Ru3Cr2Si2 (space group Cmmm); ML-r2SCAN; phonon-limited resistivity at 300 K: 49 μΩ cm
Ba3Al2Fe4Pd6 (space group P63/mmc); ML-r2SCAN; phonon-limited resistivity at 300 K: 61 μΩ cm
Ba12Hf2TeP2N4 (space group C2/m); ML-PBEsol; phonon-limited resistivity at 300 K: 111 μΩ cm
Ca2Ni3Al9 (space group C2/c); ML-r2SCAN; phonon-limited resistivity at 300 K: 18.7 μΩ cm
cobalt(II) sulfide (space group P63/mmc); ML-r2SCAN; phonon-limited resistivity at 300 K: 31.4 μΩ cm
Zr2Ti6BiH8Rh3 (space group C2); ML-r2SCAN; phonon-limited resistivity at 300 K: 87 μΩ cm
Hf2TiInO4 (space group P-6m2); ML-r2SCAN; phonon-limited resistivity at 300 K: 33.2 μΩ cm
LuHf3Be4Ge3Si (space group P-6m2); ML-PBEsol; phonon-limited resistivity at 300 K: 15.0 μΩ cm
Li4In9Cu11P6Pd6Rh (space group Im-3m); ML-PBEsol; phonon-limited resistivity at 300 K: 23.6 μΩ cm
BaSrSnGe (space group C2/m); ML-r2SCAN; phonon-limited resistivity at 300 K: 94 μΩ cm
Al5SnPb12Au4 (space group P1); ML-r2SCAN; phonon-limited resistivity at 300 K: 70 μΩ cm
Ca5Au5Zn2 (space group Cmc21); ML-PBEsol; phonon-limited resistivity at 300 K: 33.0 μΩ cm
Nb3Si2 (space group P4/mbm); ML-r2SCAN; phonon-limited resistivity at 300 K: 42.5 μΩ cm
Ca3Hf6InBi2N5 (space group Amm2); ML-PBEsol; phonon-limited resistivity at 300 K: 29.7 μΩ cm
UFeAs2 (space group P4/nmm); ML-r2SCAN; phonon-limited resistivity at 300 K: 45.2 μΩ cm
YMn6Ge6 (space group P6/mmm); ML-PBEsol; phonon-limited resistivity at 300 K: 75 μΩ cm
tin ditelluride (space group P-3m1); ML-PBEsol + spin-orbit coupling; phonon-limited resistivity at 300 K: 61 μΩ cm
ScTi3Cr2C4 (space group I-42m); ML-r2SCAN; phonon-limited resistivity at 300 K: 51 μΩ cm
Li2Nb2PtC3 (space group P63/mmc); ML-r2SCAN; phonon-limited resistivity at 300 K: 48 μΩ cm
YGe2 (space group P-43m); ML-r2SCAN; phonon-limited resistivity at 300 K: 55 μΩ cm
ThLaCd4 (space group Pmmn); ML-r2SCAN; phonon-limited resistivity at 300 K: 64 μΩ cm
YGe2Si2 (space group I4/mmm); ML-r2SCAN; phonon-limited resistivity at 300 K: 21.5 μΩ cm
SrIr3B2 (space group P2); ML-PBEsol; phonon-limited resistivity at 300 K: 32.0 μΩ cm
BaNi5B2 (space group Immm); ML-PBEsol; phonon-limited resistivity at 300 K: 18.1 μΩ cm